Properties predicted by machine learning for known or invented materials

With ML-r2SCAN meta-GGA, we obtain for a solid solution of gold in aluminum at a temperature of 500 K a free energy of segregation to grain boundaries of -0.45 eV.